Estimated by a model fitted to DFT

We ran ML-predicted r²SCAN+rVV10 on P-3m1 Ge2Sb2Te5(0001) on P-3m1 MgO2H2(0001) and found that its W_sep is 0.22 J/m2.

When Ti3Se4(11-20) [P63/m] on a MoB2(10-11) [R-3m] substrate is calculated with ML-predicted r²SCAN+rVV10, the W_sep is 2.1 J/m2.

We ran ML-predicted r²SCAN+rVV10 on Ta4N5(100) [I4/m] on a BaMg2P2(10-11) [P-3m1] substrate (remark: this method failed a lab check: work of separation) and found that its W_sep is 1.32 J/m2.

When V6C5(0001) [P3112] on a Na(111) [Im-3m] substrate is calculated with ML-predicted r²SCAN+rVV10, the W_sep is 1.48 J/m2.

We ran ML-predicted r²SCAN+rVV10 on CuI(11-20) [P63mc] on a CdSe(11-20) [P63mc] substrate and found that its W_sep is 0.67 J/m2.

When Pnma NiGe(101) on Fddd RuAl2(001) is calculated with ML-predicted r²SCAN+rVV10 (remark: this method failed a lab check: work of separation), the W_sep is 3.31 J/m2.

When Im-3m Li(110) on I4/mmm K2HgO2(110) is calculated with ML-predicted r²SCAN+rVV10 (remark: this method failed a lab check: work of separation), the W_sep is 2.24 J/m2.

We ran ML-predicted r²SCAN+rVV10 on TiSi2(001) [Cmcm] on a CdS(11-20) [P63mc] substrate (remark: this method failed a lab check: work of separation) and found that its W_sep is 0.88 J/m2.

When Ru2Si(100) [Pnma] on a WC(10-10) [P-6m2] substrate is calculated with ML-predicted r²SCAN+rVV10, the W_sep is 5.03 J/m2.

We ran ML-predicted r²SCAN+rVV10 on Ag2BaS2(0001) [P-3m1] on a CaCd2P2(0001) [P-3m1] substrate and found that its W_sep is 1.31 J/m2.

When ScB2(10-11) [P6/mmm] on a Co2FeAl(110) [Fm-3m] substrate is calculated with ML-predicted r²SCAN+rVV10, the W_sep is 3.77 J/m2.

When Cu2SnTe3(010) [Imm2] on a CsGeI3(11-20) [R3m] substrate is calculated with ML-predicted r²SCAN+rVV10 (remark: this method failed a lab check: work of separation), the W_sep is 0.28 J/m2.